Estimates for ideal, clean interfaces

Im-3m V(110) on P42/mnm SnO2(110) / ML-r2SCAN+rVV10 (remark: this method failed a lab check: work of separation) / work per unit area to separate the interface into two free surfaces: 4.15 J m⁻²
Cr3C2(001) on LiC(101) / ML-r2SCAN+rVV10 (remark: this method failed a lab check: work of separation) / work per unit area to separate the interface into two free surfaces: 2.28 J m⁻²